Task: estimate the ML-r²SCAN+rVV10 result for Ga₀.₄₅In₀.₀₇Te₀.₄₈ glass (remark: a learned potential made the glass).
Answer: E_form -0.3 eV atom⁻¹

Task: estimate the ML-r²SCAN+rVV10 result for Si₀.₆₂Sn₀.₂₈Ge₀.₁O₂ glass (remark: a learned potential made the glass).
Answer: E_form -2.4 eV atom⁻¹

Q: What does ML-r2SCAN meta-GGA give for Ni₀.₅₅Ge₀.₁₈Si₀.₂₇ glass (remark: a learned potential made the glass)?
A: The E_form is -0.3 eV atom⁻¹.

Task: estimate the ML-r²SCAN+rVV10 result for Ge₀.₂₉Si₀.₁₆S₀.₅₅ glass (remark: a learned potential made the glass).
Answer: E_form -0.4 eV atom⁻¹

Q: What does ML-r²SCAN+rVV10 give for amorphous Si56Ti44 oxide (remark: a learned potential made the glass)?
A: The E_form is -3.1 eV atom⁻¹.

Q: What does ML-r2SCAN meta-GGA give for amorphous Co61B25Ta14 (remark: a learned potential made the glass)?
A: The E_form is -0.1 eV atom⁻¹.

Task: estimate the ML-r²SCAN+rVV10 result for Nb₀.₅₂Ga₀.₃₃In₀.₁₅O₂.₀₂ glass (remark: a learned potential made the glass).
Answer: E_form -2.5 eV atom⁻¹

Task: estimate the ML-r²SCAN+rVV10 result for W₀.₇Al₀.₂₄La₀.₀₆O₂.₅₅ glass (remark: a learned potential made the glass).
Answer: E_form -2.5 eV atom⁻¹

Q: What does ML-r²SCAN+rVV10 give for Zr₀.₆₂Sr₀.₂₂Ba₀.₁₆O₁.₆₂ glass (remark: a learned potential made the glass)?
A: The E_form is -3.5 eV atom⁻¹.

Task: estimate the ML-r²SCAN+rVV10 result for Hf₀.₁₄C₀.₇₁O₀.₀₅H₀.₁ glass (2.606 g/cm3) (remark: a learned potential made the glass).
Answer: E_form 0.0 eV atom⁻¹

Q: What does ML-r²SCAN+rVV10 give for Ti₀.₅₁Zn₀.₂₂P₀.₁₅Ca₀.₁₂O₁.₇₄ glass (remark: a learned potential made the glass)?
A: The E_form is -2.9 eV atom⁻¹.

Task: estimate the ML-r²SCAN+rVV10 result for Ti₀.₃₈Zr₀.₂₇Hf₀.₂₁La₀.₁₄O₁.₉₃ glass (remark: a learned potential made the glass).
Answer: E_form -3.6 eV atom⁻¹

Task: estimate the ML-r²SCAN+rVV10 result for amorphous Ge26In14Sb9Se51 (remark: a learned potential made the glass).
Answer: E_form -0.2 eV atom⁻¹

Task: estimate the ML-r²SCAN+rVV10 result for Hf₀.₄₈Al₀.₃Sr₀.₂₂O₁.₆₃ glass (remark: a learned potential made the glass).
Answer: E_form -3.5 eV atom⁻¹

Q: What does ML-r²SCAN+rVV10 give for Zr₀.₅₁Hf₀.₃₈Ge₀.₁₁O₂ glass (remark: a learned potential made the glass)?
A: The E_form is -3.5 eV atom⁻¹.

Task: estimate the ML-r²SCAN+rVV10 result for Ta₀.₆₅B₀.₃₅O₂.₁₅ glass (remark: a learned potential made the glass).
Answer: E_form -2.9 eV atom⁻¹

Q: What does ML-r²SCAN+rVV10 give for hafnium silicon oxynitride glass (Si/(Hf+Si) = 0.48, N/(N+O) = 0.25) (remark: a learned potential made the glass)?
A: The E_form is -2.8 eV atom⁻¹.

Task: estimate the ML-r2SCAN meta-GGA result for glassy Fe₀.₇₁Nb₀.₀₆P₀.₂₃ (remark: a learned potential made the glass).
Answer: E_form -0.2 eV atom⁻¹

Task: estimate the ML-r2SCAN meta-GGA result for glassy Ni₀.₅₁Ta₀.₃₅B₀.₁₄ (remark: a learned potential made the glass).
Answer: E_form -0.2 eV atom⁻¹

Q: What does ML-r²SCAN+rVV10 give for In₀.₄₅Zn₀.₃₅Li₀.₂O₁.₁₂ glass (remark: a learned potential made the glass)?
A: The E_form is -1.7 eV atom⁻¹.

Task: estimate the ML-r²SCAN+rVV10 result for Ga₀.₉₃Zn₀.₀₇O₁.₄₇ glass (remark: a learned potential made the glass).
Answer: E_form -2.0 eV atom⁻¹

Q: What does ML-r²SCAN+rVV10 give for Al₀.₄₄Ca₀.₃₆W₀.₂O₁.₆₂ glass (remark: a learned potential made the glass)?
A: The E_form is -3.0 eV atom⁻¹.

Q: What does ML-r²SCAN+rVV10 give for amorphous Hf78Zr13Si9 oxide (remark: a learned potential made the glass)?
A: The E_form is -3.7 eV atom⁻¹.

Q: What does ML-r²SCAN+rVV10 give for amorphous Hf47Si23La16Al14 oxynitride with 45% N (remark: a learned potential made the glass)?
A: The E_form is -2.6 eV atom⁻¹.

Task: estimate the ML-r²SCAN+rVV10 result for amorphous As62Sb16Te22 (remark: a learned potential made the glass).
Answer: E_form 0.1 eV atom⁻¹

Q: What does ML-r²SCAN+rVV10 give for Si–C–N glass (78 at.% Si, 11 at.% C and 11 at.% N, 2.398 g/cm3) (remark: a learned potential made the glass)?
A: The E_form is 0.1 eV atom⁻¹.

Task: estimate the ML-r2SCAN meta-GGA result for In₀.₅₁Cu₀.₂₆N₀.₂₃ glass (remark: a learned potential made the glass).
Answer: E_form 0.1 eV atom⁻¹

Task: estimate the ML-r²SCAN+rVV10 result for Ge₀.₇₃Ta₀.₂₇O₂.₁₃ glass (remark: a learned potential made the glass).
Answer: E_form -2.1 eV atom⁻¹

Task: estimate the ML-r²SCAN+rVV10 result for silicon magnesium oxynitride glass (Mg/(Si+Mg) = 0.23, N/(N+O) = 0.5) (remark: a learned potential made the glass).
Answer: E_form -2.0 eV atom⁻¹

Q: What does ML-r²SCAN+rVV10 give for hafnium aluminum scandium oxynitride glass (Al/(Hf+Al+Sc) = 0.16, Sc/(Hf+Al+Sc) = 0.14, N/(N+O) = 0.27) (remark: a learned potential made the glass)?
A: The E_form is -3.1 eV atom⁻¹.

Q: What does ML-r²SCAN+rVV10 give for Hf₀.₆₇Ta₀.₂₂Y₀.₁₁O₂.₀₆ glass (remark: a learned potential made the glass)?
A: The E_form is -3.6 eV atom⁻¹.

Q: What does ML-r²SCAN+rVV10 give for amorphous Ta67Pb23Al5Ge5 oxide (remark: a learned potential made the glass)?
A: The E_form is -2.7 eV atom⁻¹.